Task: estimate the ML-r2SCAN+D3 result for Al₂₆Si₁₉Te₁₈Se₃₇ glass (at.%) (remark: a learned potential made the glass).
Answer: predicted band gap E_g excluding band-tail states 2.01 eV

Q: What does ML-r2SCAN+D3 give for Ge₁₄Se₈₆ glass (at.%) (remark: a learned potential made the glass)?
A: The predicted band gap E_g excluding band-tail states is 1.72 eV.

Q: What does ML-HSE give for Mg₀.₃₉Si₀.₃₃Ta₀.₂₈O₁.₅N₀.₁₇ glass (remark: a learned potential made the glass)?
A: The predicted energy gap including band tails is 4.41 eV.

Task: estimate the ML-HSE result for Ge₂₀Sb₂₀Te₅S₅₅ glass (at.%) (remark: a learned potential made the glass).
Answer: predicted band gap E_g excluding band-tail states 2.44 eV

Task: estimate the ML-HSE result for SiO₂–La₂O₃–TiO₂ glass (83.6 mol% SiO₂, 5.8 mol% La₂O₃, 10.6 mol% TiO₂) (remark: a learned potential made the glass).
Answer: predicted energy gap including band tails 5.03 eV

Q: What does ML-r²SCAN give for amorphous Al71Ta27Y2 oxide (remark: a learned potential made the glass)?
A: The predicted energy gap including band tails is 3.92 eV.

Task: estimate the ML-HSE result for Ga₇Ge₂₆Sb₂₃Se₄₄ glass (at.%) (remark: a learned potential made the glass).
Answer: predicted band gap E_g excluding band-tail states 1.61 eV

Task: estimate the ML-r²SCAN result for amorphous Ge41Al33Y26 oxide (remark: a learned potential made the glass).
Answer: predicted energy gap including band tails 3.93 eV

Q: What does ML-r²SCAN give for (SiO₂)₀.₇₄₂(Ta₂O₅)₀.₁₇₆(Sc₂O₃)₀.₀₈₂ glass (remark: a learned potential made the glass)?
A: The predicted energy gap including band tails is 4.00 eV.

Task: estimate the ML-r²SCAN result for Si₀.₈₅Ti₀.₁₅O₁.₄₃N₀.₃₈ glass (remark: a learned potential made the glass).
Answer: predicted energy gap including band tails 2.17 eV

Q: What does ML-HSE give for amorphous Ge30Se46Te24 (remark: a learned potential made the glass)?
A: The predicted band gap E_g excluding band-tail states is 1.78 eV.

Q: What does ML-r2SCAN+D3 give for As₁₉Sb₁₁Te₅₁Se₁₉ glass (at.%) (remark: a learned potential made the glass)?
A: The predicted band gap E_g excluding band-tail states is 1.04 eV.